# Properties predicted by machine learning for real and hypothetical materials (not simulated directly)

Calculations on elemental fluorine (Cmce) with ML-r²SCAN + spin-orbit coupling yield a k-linear spin-splitting coefficient of the valence band of 0.0000 eV Å.
With ML-r²SCAN + spin-orbit coupling, we obtain for Ba2Bi2Sr2Te (I4/mmm) a spin-splitting coefficient α for conduction electrons of 0.0000 eV Å.